Compound; Symmetry; Theory; Result
La5Dy10In6Si6; Cmce; ML-r2SCAN meta-GGA; plasma frequency 1.41 eV
orthorhombic intermetallic Hf4CoAl3; Pmm2, orthorhombic; ML-r2SCAN meta-GGA; plasma frequency 2.86 eV
Ba9Sr3Ru8Au4; Pnma; ML-r2SCAN meta-GGA; plasma frequency 1.36 eV
orthorhombic intermetallic Ca3RuAl; C222, orthorhombic; ML-r2SCAN meta-GGA; plasma frequency 2.96 eV
orthorhombic intermetallic Y21In7Pd2Rh6; Immm, orthorhombic; ML-r2SCAN meta-GGA; plasma frequency 1.55 eV
tetragonal intermetallic Fe2Pd9Ag; P4/mmm, tetragonal; ML-r2SCAN meta-GGA; plasma frequency 5.20 eV
Mn3Se2Te4; P3m1; ML-r²SCAN+rVV10; plasma frequency 2.78 eV
trigonal Y3Al6Zn3In2Ag; P-3m1, trigonal; ML-r2SCAN meta-GGA; plasma frequency 3.77 eV
tetragonal sodium platinum silicide (NaPt4Si4); I422, tetragonal; ML-r2SCAN meta-GGA; plasma frequency 2.95 eV
hexagonal intermetallic Mg2IrZn; P63/mmc, hexagonal; ML-r2SCAN meta-GGA; plasma frequency 5.31 eV
rhombohedral intermetallic SnSc2Co9; R-3m, rhombohedral; ML-r2SCAN meta-GGA; plasma frequency 3.22 eV
tetragonal intermetallic Y3MgZn2; P4/mmm, tetragonal; ML-r2SCAN meta-GGA; plasma frequency 3.29 eV
monoclinic Cu3BiSb2Se9; Pc, monoclinic; ML-r²SCAN+rVV10, from the Fermi surface; mean plasma energy ħω_p 1.32 eV
hexagonal intermetallic Ba2CaMg; P6/mmm, hexagonal; ML-r2SCAN meta-GGA; plasma frequency 1.99 eV
hexagonal Hf6Fe4Cu3TePd6; P-6, hexagonal; ML-r2SCAN meta-GGA; plasma frequency 2.29 eV
rhombohedral InAsTe2; R-3m, rhombohedral; ML-r²SCAN+rVV10; plasma frequency 1.57 eV
Ba3Sr3Fe8Si8; I-43m; ML-r2SCAN meta-GGA; plasma frequency 1.11 eV
monoclinic Pd3SeSn; P21/m, monoclinic; ML-r2SCAN meta-GGA; plasma frequency 3.45 eV
orthorhombic intermetallic RbAuBi2; Cmcm, orthorhombic; ML-r2SCAN meta-GGA; plasma frequency 3.75 eV
cubic intermetallic VCrRuAg; F-43m, cubic; ML-r2SCAN meta-GGA; plasma frequency 2.67 eV
rhombohedral intermetallic Ba4LaSc8; R-3m, rhombohedral; ML-r2SCAN meta-GGA; plasma frequency 1.56 eV
tetragonal intermetallic SrMn8Ag35Rh2; P4/mmm, tetragonal; ML-r2SCAN meta-GGA; plasma frequency 4.39 eV
monoclinic intermetallic Ti8PtSn2; C2/m, monoclinic; ML-r2SCAN meta-GGA; plasma frequency 1.42 eV
orthorhombic tungsten chromium boride (W3CrB2); Fmm2, orthorhombic; ML-r2SCAN meta-GGA; plasma frequency 3.93 eV
Ti2TaAuC; P4/mmm; ML-r2SCAN meta-GGA; plasma frequency 3.04 eV
monoclinic intermetallic La3AgAl; C2/m, monoclinic; ML-r2SCAN meta-GGA; plasma frequency 2.22 eV
cubic sodium indium nitride (Na3InN); Pm-3m, cubic; ML-r2SCAN meta-GGA; plasma frequency 3.96 eV
NbPt3; P63/mmc; ML-r2SCAN meta-GGA; plasma frequency 3.36 eV
monoclinic cobalt silver germanide (Co3Ag4Ge2); C2/m, monoclinic; ML-r2SCAN meta-GGA; plasma frequency 4.19 eV
orthorhombic tantalum iridium boride (Ta2Ir3B5); Imm2, orthorhombic; ML-r2SCAN meta-GGA; r2SCAN plasma frequency 3.72 eV
cubic intermetallic Ho26Ir27Zn; Pm-3m, cubic; ML-r2SCAN meta-GGA; plasma frequency 3.55 eV
orthorhombic scandium palladium sulfide (ScPd2S2); Ibam, orthorhombic; ML-r2SCAN meta-GGA; plasma frequency 2.80 eV